{"formula": "AlAsS3", "sg": "Cmc21", "xc": "ML-r2SCAN and r2SCAN+rVV10", "electronic permittivity": 8.2}
{"formula": "Zn3AgMg2", "sg": "R-3m", "xc": "ML-DFT-r2SCAN", "shear modulus [GPa]": 47.8}
{"formula": "YMn6Ge6", "sg": "P6/mmm", "xc": "ML-DFT-r2SCAN", "shear modulus [GPa]": 98}
{"formula": "MoTaTe3I", "sg": "Pmna", "xc": "ML-DFT-HSE06", "estimated band gap [eV]": 1.04}
{"formula": "ZrLiK3O4", "sg": "C2/c", "case": "(31-1) surface", "xc": "ML-DFT-r2SCAN", "ionization energy [eV]": 3.68}
{"formula": "In2Ag3B", "sg": "Cmcm", "xc": "ML-DFT-r2SCAN", "energy of formation [eV/atom]": 0.10}
{"formula": "platinum monogermanide", "sg": "Cmc21", "xc": "ML-DFT-r2SCAN", "energy of formation [eV/atom]": -0.40}
{"formula": "CuAlO3", "sg": "R-3c", "xc": "ML-DFT-r2SCAN", "bulk modulus [GPa]": 239}
{"formula": "Al2LiAgTe4", "sg": "I-4", "case": "point defect Li_Ag, at the chemical potential limit most favorable to the defect", "xc": "ML-r2SCAN+rVV10 with HSE06 band edges", "remark": "further charges may be stable", "formation energy with Fermi level in mid gap [eV]": 0.05}
{"formula": "PtOsRe8", "sg": "Pm", "xc": "ML-DFT-r2SCAN", "plasma frequency [eV]": 5.22}
{"formula": "Mn2AlNaF8", "sg": "P-1", "xc": "ML-r2SCAN+rVV10", "hole mass [m_e]": 14.7}
{"formula": "Cu6NbK9P13H3O47", "sg": "P21", "xc": "ML-DFT-r2SCAN", "bulk modulus [GPa]": 43.8}
{"formula": "Ba0.5Pb0.5Sn0.75Ti0.25O3/BiScO3 interface, strained to BiScO3 (001)", "xc": "an ML model of a dielectric-dependent hybrid + spin-orbit coupling", "remark": "this method failed a lab check", "electron barrier from the first layer into the second [eV]": 0.04}
{"formula": "zinc silicon nitride", "sg": "Pna21", "case": "point defect Cr_Zn", "xc": "ML-DFT-HSE06", "remark": "further charges may be stable", "transition level above valence band (0/-1) [eV]": 4.02}
{"formula": "Ni3MoTe", "sg": "Amm2", "case": "(001) surface", "xc": "ML-RPBE", "adsorption energy of H by RPBE [eV]": -0.19}
{"formula": "Ge0.53125Si0.46875/Ge0.75Si0.25 interface, strained to Si0.5Ge0.5 (001)", "xc": "ML-HSE06 + spin-orbit coupling", "remark": "this method failed a lab check", "electron barrier from the first layer into the second [eV]": 0.13}
{"formula": "RbLuBeSe3", "sg": "Cmcm", "xc": "ML-r2SCAN+rVV10", "mean electron mass [m_e]": 0.56}
{"formula": "Ir2MgSc3", "sg": "P4/mmm", "xc": "ML-r2SCAN, quasi-harmonic to first order", "mean linear thermal expansion at 300 K by r2SCAN [10⁻⁶/K]": 10.1}
{"formula": "ZrSiS–monolayer Bi2Te3 interface", "xc": "ML-r2SCAN+rVV10", "unrelaxed work of separation [J/m²]": 0.31}
{"formula": "amorphous sodium-antimony-sulfur (36 at.% Na, 34 at.% Sb and 30 at.% S)", "xc": "ML-r2SCAN+rVV10", "remark": "a learned potential made the glass", "density [g/cm³]": 4.33}
{"formula": "Sn2MgO5", "sg": "Cmcm", "case": "point defect Cl_O, at the chemical potential limit most favorable to the defect", "xc": "ML-r2SCAN with HSE06 band edges", "remark": "further charges may be stable", "formation energy with Fermi level in mid gap [eV]": 0.25}
{"formula": "Y16C7SbS8", "sg": "P-1", "xc": "ML-DFT-HSE06", "estimated band gap [eV]": 0.00}
{"formula": "Ga3Ca3SiS8", "sg": "P-1", "xc": "ML-DFT-HSE06", "estimated band gap [eV]": 2.58}
{"formula": "β-AlGaO3/β-In0.5Al0.5GaO3 interface, strained to β-In0.25Ga1.75O3 (010)", "xc": "an ML model of a dielectric-dependent hybrid + spin-orbit coupling", "remark": "this method failed a lab check", "electron barrier from the first layer into the second [eV]": -1.06}
{"formula": "fcc Cu(111)/orthorhombic MgGeN2(010) stack", "xc": "ML-r2SCAN+rVV10", "remark": "this method failed a lab check", "work of separation [J/m²]": 1.85}
{"formula": "MoTi3B4", "sg": "Pm", "xc": "ML-DFT-r2SCAN", "shear modulus [GPa]": 209}
{"formula": "Pb(111)–monolayer α-In2Se3 (tetrahedral In down) interface", "xc": "ML-r2SCAN+rVV10", "unrelaxed work of separation [J/m²]": 0.33}
{"formula": "In0.0625Al0.9375N/In0.125Ga0.875N on AlN(10−10)", "xc": "ML-HSE06 + spin-orbit coupling", "remark": "this method failed a lab check", "hole barrier from the first layer into the second [eV]": -0.94}
{"formula": "Na2CeUTe4", "sg": "P2/m", "xc": "ML-DFT-HSE06", "estimated band gap [eV]": 1.33}
{"formula": "BiCrF10", "sg": "P21/c", "xc": "ML-r2SCAN+U+rVV10 and HSE06", "static permittivity": 5.37}
{"formula": "PbAl4O7", "sg": "Pmn21", "xc": "ML-DFT-r2SCAN", "electronic permittivity": 3.07}
{"formula": "amorphous Ti50Co50 oxynitride with 50% N", "xc": "ML-r2SCAN+rVV10", "remark": "a learned potential made the glass", "density [g/cm³]": 4.83}